Sn(100)/phosphorene monolayer; ML-r²SCAN+rVV10; unrelaxed work of adhesion 0.5 J/m^2
hexagonal WCo₂ (P6₂22); ML-DFT-r2SCAN; average linear thermal expansivity at room temperature 8 10⁻⁶/K
amorphous C60B21H19 at 1.916 g/cm³; ML-r²SCAN+rVV10 (remark: a learned potential made the glass); energy of formation 0.3 eV/atom
Cr(110)/SnSe monolayer; ML-r²SCAN+rVV10; unrelaxed work of adhesion 4.1 J/m^2
hexagonal Ce₂Fe₁₂P₇ (P6̄); ML-DFT-r2SCAN; plasma frequency 0.9 eV
monoclinic Sr₃TiZr₂N₆ (C2/m), Li_Sr defect; ML-DD-RSH-CAM (remark: further charges may be stable); (0/-) defect level above the top of the valence band 0.0 eV
IrF₃(011̄2) [R3̄c]/Ta₃N₅(110) [Cmcm] junction; ML-r²SCAN+rVV10 with HSE06 band edges; valence-band edge of the film above that of the substrate 0.3 eV
monoclinic Cu₆Zn₃Sn₃Se₄S₈ (P2); ML-DFT-r2SCAN; formation enthalpy -0.5 eV/atom
Ir(111) on Ta-ended Ta2N(10−11) (ε-Fe2N structure); ML-r²SCAN+rVV10 (remark: this method failed a lab check); work of interfacial separation per unit area 5.8 J/m^2
ZnSe0.375Te0.625/GaAs0.75Sb0.25 on GaAs(001); ML-HSE06 with spin–orbit coupling (remark: this method failed a lab check); conduction-band edge of the second layer above that of the first layer -0.5 eV
ZnO(0001̄) contacted by α-FeSi₂; ML-DFT-r2SCAN; interfacial energy per unit area (γ_int) -2.1 J/m^2
GaSb₀.₆₂₅As₀.₃₇₅/In₀.₅Al₀.₄₃₇₅Ga₀.₀₆₂₅As heterostructure on a (001) GaSb substrate; ML-HSE06 with spin–orbit coupling (remark: this method failed a lab check); valence-band edge of the first layer above that of the second layer 0.6 eV